Estimated by a model fitted to DFT

| Compound | Theory | Remark | Work of separation [J/m²] |
|---|---|---|---|
| ErSb(100)/DyH$_{2}$(111) stack | estimated r2SCAN+rVV10 | - | 1.34 |
| ScSb(100)/Bi(01$\bar{1}$2) stack | estimated r2SCAN+rVV10 | - | 0.55 |
| VTc(100)/InAs(110) stack | estimated r2SCAN+rVV10 | this method failed a lab check: work of separation | 2.83 |
| C2/m CoGe(100) on Pm-3m YZn(110) | estimated r2SCAN+rVV10 | - | 3.58 |
| AuSn$_{4}$(010)/Zr(0001) stack | estimated r2SCAN+rVV10 | - | 2.91 |
| SrTiO$_{3}$(110)/Bi$_{2}$Al$_{4}$O$_{9}$(100) stack | estimated r2SCAN+rVV10 | - | 0.36 |
| P63mc PbI2(0001) [4H polytype] on P-6m2 InSe(0001) | estimated r2SCAN+rVV10 | - | 0.16 |
| SmSF(001)/Ba$_{2}$BiSbO$_{6}$(01$\bar{1}$2) stack | estimated r2SCAN+rVV10 | - | 0.57 |